Estimates, from a fitted model

Each compound, then its ML-estimated c lattice parameter [Angstrom]
P-3m1 Cs2NiC2: 5.7
I4/mmm Sr2Nb3(PO)2: 16.3
P63 ZnPF4NO4: 11.4
R-3m Bi1.97Ca0.03Se3: 34.2